Surrogate-model predictions

crystal; space group; case; theory; remark; result
4H-silicon carbide; No. 186; vacancy-mediated yttrium diffusion on the silicon sublattice, 1- charge state; ML-estimated r²SCAN; -; migration barrier 4.38 eV
monoclinic hafnia; No. 14; migration of the titanium interstitial, 3+ charge state; estimated r²SCAN; -; migration barrier 2.64 eV
monoclinic zirconium dioxide; -; oxygen-site sulfur complexed with oxygen-site nitrogen; estimated HSE06; -; E_bind (isolated defects minus complex) for Fermi level at the host's own trapped hole's level -3.28 eV
gallium nitride; -; chromium interstitial complexed with nitrogen-site sulfur; estimated HSE06; shallow levels aren't counted; (2+/+) level relative to the valence band maximum 2.04 eV
ordered Hf0.5Zr0.5O2; No. 7; oxygen self-interstitial complexed with hafnium-site manganese, ordered arrangement of the alloy atoms; ML-HSE06; shallow levels aren't counted; (3-/4-) level relative to the valence band maximum 3.18 eV
aluminum nitride; -; aluminum-site rhenium complexed with aluminum-site lithium; ML-predicted HSE06; shallow levels aren't counted; (0/-) level relative to the valence band maximum 3.17 eV